Estimates, from a fitted model

Columns: ML-estimated transverse sound velocity [km/s]; ML-estimated ΔH_f [eV atom⁻¹]
Ho0.85Ce0.15: 1.70, -0.05